Neural-network predictions

We ran ML-r²SCAN on Ca$_2$Cu$_3$ScSn$_4$ (P$\bar{4}$m2, no. 115) and found that its ħω_p is 3.80 eV.
We ran ML-r²SCAN on Ca$_8$Sn$_4$Ge$_{15}$Pt$_{12}$ (Pmma, no. 51) and found that its ħω_p is 3.23 eV.
When ZnNi3S4 (R3m) is calculated with ML-r2SCAN+rVV10, the ħω_p is 2.27 eV.
We ran ML-r²SCAN on NbIr3Zn2 (R-3m) and found that its ħω_p is 4.07 eV.
We ran ML-r²SCAN on Y$_2$MnSi$_4$Pd$_3$Pt$_3$ (R3m, no. 160) and found that its ħω_p is 3.46 eV.
We ran ML-r²SCAN on SiBiGe (P2$_1$/c, no. 14) and found that its ħω_p is 2.21 eV.
When CuNi$_4$Mo$_4$W$_2$ (R$\bar{3}$m, no. 166) is calculated with ML-r2SCAN, from the Fermi surface, the directionally averaged Drude plasma energy is 3.14 eV.
We ran ML-r²SCAN on Zr$_2$Ni$_2$SnSb (I$\bar{4}$2d, no. 122) and found that its ħω_p is 3.11 eV.